Formula	Symmetry	Functional	Modulus of rigidity [GPa]
CoCa2GeH	P63/mmc, no. 194	ML-r2SCAN+rVV10	33
Ti5GeCu2	Cmcm, no. 63	ML-r2SCAN meta-GGA	56
Tl4InPSe9	C2/c	ML-r2SCAN meta-GGA	7
CoFe4As2Se2	Cm, no. 8	ML-r2SCAN meta-GGA	25
CuInGaS4	P4122	ML-r2SCAN meta-GGA	29
Sn4RuIr3La2	P-6m2, no. 187	ML-r2SCAN meta-GGA	35
Pb2InAl2O7	I-4, no. 82	ML-r2SCAN meta-GGA	32
C14H14Cl2N2O4	P1	ML-r2SCAN+rVV10	6
Zn9Y6Yb4La2	P321, no. 150	ML-r2SCAN meta-GGA	31
Pa2Mn2O7	C2/m, no. 12	ML-r2SCAN+U	40
Cs2GeF6	P-6, no. 174	ML-r2SCAN meta-GGA	9
Gd4Sr3O9	R3, no. 146	ML-r2SCAN meta-GGA	46
InOF	Pmmn, no. 59	ML-r2SCAN+rVV10	40
WN2	Fd-3m	ML-r2SCAN meta-GGA	27
IrNi2Ga4Ca	C2/m, no. 12	ML-r2SCAN meta-GGA	49
Al3NbTmGd2	P-1, no. 2	ML-r2SCAN meta-GGA	42